Surrogate-model predictions

1. monoclinic HfO2 (P21/c), Al on Hf's site next to interstitial N: ML-predicted HSE06 (remark: shallow levels aren't counted) charge-state transition level (+4/+2) referenced to the VBM 0.43 eV
2. sapphire (Al<sub>2</sub>O<sub>3</sub>), Re-on-Al substitution complexed with a Ti-on-Al substitution: ML-predicted HSE06 (remark: shallow levels aren't counted) charge-state transition level (-2/-3) referenced to the VBM 7.77 eV
3. α-quartz SiO<sub>2</sub> (#154), Ba-on-Si substitution complexed with an interstitial F atom: surrogate HSE06 (remark: shallow levels aren't counted) charge-state transition level (+2/+1) referenced to the VBM 0.31 eV